Surrogate-model predictions for materials that may not exist (not first-principles results):

formula	symmetry	functional	interband ε2 (2 eV)
Zn₃InGe₃	P6₃/mmc	ML-r2SCAN meta-GGA	35.4
Fe₁₆Sn₂Ge₂PdPt	C2	ML-r2SCAN meta-GGA	19.5
SrCaSn₄As₄	P6̄m2	ML-r²SCAN+rVV10	14.5
TbFe₂Nb₂	I4/mmm	ML-r2SCAN meta-GGA	26.3
CrP₂	P4/nmm	ML-r2SCAN meta-GGA	18.5
Ba₄FeCo₃Ni₄Ge₈	P4mm	ML-r2SCAN meta-GGA	12.5
Ba3Ga6Rh2Au5	Cmcm	ML-r2SCAN meta-GGA	14.8
CuRh₂	P6₃/mmc	ML-r2SCAN meta-GGA	25.0